compound, symmetry, theory, result
WMn2Co4Ru, Amm2, ML-r2SCAN, ΔE_f 0.06 eV per atom
RbSnPb₁₂S₅Br₁₉, "P2₁/m, #11", ML-HSE06, estimated energy gap 2.81 eV